crystal & functional & remark & unrelaxed work of separation [J/m²] \\
\hline
crystalline HfVN$_{2}$–amorphous HfO$_{2}$ interface & ML-r²SCAN & a learned potential made the glass & 2.41 \\
crystalline IrC on amorphous Al2O3 & ML-r²SCAN & a learned potential made the glass & 1.48 \\
Ca$_{3}$Au–amorphous HfSiO$_{4}$ interface & ML-r²SCAN & a learned potential made the glass & 2.46 \\
largely disordered MoSr on amorphous HfO2 & ML-r²SCAN & a learned potential made the glass & 3.04 \\